Estimates for ideal, clean interfaces

* hexagonal ZnS(0001)A grown on TlErS2(0001): surrogate r2SCAN+rVV10 work of separation per unit area 0.33 J m⁻²
* Mg(0001) grown on Nd2O3(0001): surrogate r2SCAN+rVV10 (remark: this method failed a lab check: work of separation) work of separation per unit area 0.69 J m⁻²
* YAg(110) grown on TbZn(110): surrogate r2SCAN+rVV10 work of separation per unit area 2.35 J m⁻²
* CoGa3(001) grown on NbC(100): surrogate r2SCAN+rVV10 work of separation per unit area 2.3 J m⁻²
* tetragonal YSi2(101) grown on PtSi(100): surrogate r2SCAN+rVV10 work of separation per unit area 2.53 J m⁻²
* P63/mmc Mg(0001) on Pnma NiGe(001): surrogate r2SCAN+rVV10 work of separation per unit area 1.98 J m⁻²
* Co2MnAl(111) grown on TaN(10-10) (P-62m): surrogate r2SCAN+rVV10 work of separation per unit area 4.57 J m⁻²
* ScPt(110) grown on SrSn(010): surrogate r2SCAN+rVV10 work of separation per unit area 1.44 J m⁻²
* LaRh(010) grown on Ti3AlC(100): surrogate r2SCAN+rVV10 work of separation per unit area 2.81 J m⁻²
* Li2SiO3(100) covered by Ga(010): surrogate r2SCAN+rVV10 (remark: this method failed a lab check: a work of adhesion's change between two substrates) interface separation energy 0.28 J m⁻²
* NbC(100) grown on Fe3Al2Si4(021): surrogate r2SCAN+rVV10 work of separation per unit area 2.76 J m⁻²
* KGa3(112) grown on Ca2AsI(10-14): surrogate r2SCAN+rVV10 work of separation per unit area 0.72 J m⁻²
* O-terminated PtCoO2(01−11) covered by Sc(0001): surrogate r2SCAN+rVV10 (remark: this method has passed no lab check, and failed one on pairs that react) interface separation energy 5.15 J m⁻²
* Cr3C(010) grown on Ag2BaS2(0001): surrogate r2SCAN+rVV10 (remark: this method failed a lab check: work of separation) work of separation per unit area 2.41 J m⁻²
* YCrO3(001) grown on Ba3V2O8(01-12): surrogate r2SCAN+rVV10 work of separation per unit area 1.52 J m⁻²
* LaSe(100) grown on V3B2(201): surrogate r2SCAN+rVV10 work of separation per unit area 2.07 J m⁻²
* AlB2-type YSi2(10-10) grown on SrMg2Bi2(0001): surrogate r2SCAN+rVV10 (remark: this method failed a lab check: work of separation) work of separation per unit area 0.77 J m⁻²
* Pm-3m PrCd(110) on Fm-3m Na2O(110): surrogate r2SCAN+rVV10 (remark: this method failed a lab check: work of separation) work of separation per unit area 1.74 J m⁻²
* HfSiS(001) grown on ZnAs2(100): surrogate r2SCAN+rVV10 (remark: this method failed a lab check: work of separation) work of separation per unit area 0.31 J m⁻²
* PdAs2(110) grown on Ba2ZnN2(001): surrogate r2SCAN+rVV10 (remark: this method failed a lab check: work of separation) work of separation per unit area 1.19 J m⁻²
* MoN(10-10) grown on NiO(100): surrogate r2SCAN+rVV10 (remark: this method failed a lab check: work of separation) work of separation per unit area 2.07 J m⁻²
* ScPt(110) grown on ScAuSn(110): surrogate r2SCAN+rVV10 (remark: this method failed a lab check: work of separation) work of separation per unit area 2.65 J m⁻²
* PtCoO2(11-20) grown on CuNbO3(110): surrogate r2SCAN+rVV10 (remark: this method failed a lab check: work of separation) work of separation per unit area 1.63 J m⁻²
* Pt2Ge3(001) grown on ScB2(11-20): surrogate r2SCAN+rVV10 work of separation per unit area 3.64 J m⁻²
* Pnnm Zr2Se(010) on P63/mmc GaSe(0001): surrogate r2SCAN+rVV10 (remark: this method failed a lab check: work of separation) work of separation per unit area 1.25 J m⁻²
* AgCuS(010) grown on InGaAs2(100) [zincblende (110)]: surrogate r2SCAN+rVV10 work of separation per unit area 0.71 J m⁻²
* P63/m Nb3Se4(10-10) on I-4 ZnGa2S4(100): surrogate r2SCAN+rVV10 (remark: this method failed a lab check: work of separation) work of separation per unit area 0.91 J m⁻²
* TaB2(10-12) grown on HoS(100): surrogate r2SCAN+rVV10 work of separation per unit area 2.16 J m⁻²
* Ag2O(110) grown on HfS2(0001): surrogate r2SCAN+rVV10 work of separation per unit area 0.73 J m⁻²
* ScSi(010) grown on PdTe2(0001): surrogate r2SCAN+rVV10 work of separation per unit area 1.69 J m⁻²
* FeRh(100) grown on Ir(111): surrogate r2SCAN+rVV10 work of separation per unit area 5.28 J m⁻²
* YAg(110) grown on InGaN2(010) [wurtzite (10-10)]: surrogate r2SCAN+rVV10 (remark: this method failed a lab check: work of separation) work of separation per unit area 2.92 J m⁻²